| compound | symmetry | case | theory | remark | result |
|---|---|---|---|---|---|
| I-42d CuAlS2(110) on P63mc AlN(10-10) | - | - | ML-r²SCAN+rVV10 with HSE06 band edges | - | barrier height for holes going from CuAlS2 to AlN 1.52 eV |
| I-42d MgGeAs2 (100) covered by Fm-3m Na2Se (110) | - | - | ML-r²SCAN+rVV10 | this method failed a lab check | work of separation (WoS) 0.70 J/m^2 |
| hexagonal Ru | P6_3/mmc, #194 | dilute Si dopant | ML-r2SCAN | - | dissolution energy from the elemental solute -0.48 eV |
| MgTe0.375S0.625/In0.25Ga0.75As0.1875Sb0.8125 heterojunction, coherently strained to (001)-oriented InP | - | - | ML-HSE06 + SOC | this method failed a lab check | barrier height for electrons going from MgS0.625Te0.375 to In0.25Ga0.75As0.1875Sb0.8125 -0.60 eV |
| a-TiO2–Nb2O5–PbO (86.3 mol% TiO2, 5.3 mol% Nb2O5, 8.4 mol% PbO) | - | - | ML-r²SCAN+rVV10 | a learned potential made the glass | formation energy E_f -3.15 eV atom⁻¹ |
| a-Ge14Si16As11Te33S26 (at.%) | - | - | ML-r²SCAN+D3 | a learned potential made the glass | energy of formation -0.17 eV atom⁻¹ |
| orthorhombic Y2Cu3Si | Pmm2, #25 | (100) surface | ML-r2SCAN | - | E_vac − E_F 3.38 eV |
| Fd-3m ZnGa2O4 (100) with a R32 Ni3S2 (10-11) overlayer | - | - | ML-r²SCAN+rVV10 with HSE06 band edges | this method failed a lab check | Φ_Bn 0.79 eV |
| rhombohedral PtSiBi | R-3m, #166 | - | ML-r2SCAN | - | electrical resistivity at 300 K 20.2 μΩ cm |
| tetragonal Rb2ZnSnTe4 | I-42m, #121 | - | ML-r²SCAN+rVV10 | - | rigidity modulus 13.0 GPa |
| monolayer PtTe2 contacted by Mg (0001) | - | - | ML-r²SCAN+rVV10 | - | unrelaxed W_sep 0.70 J/m^2 |
| hexagonal Zr2N2Se | P6_3/mmc, #194 | Sb_Se | ML-r²SCAN with HSE06 band edges | further charges may be stable | (0/−1) CTL above the VBM 0.59 eV |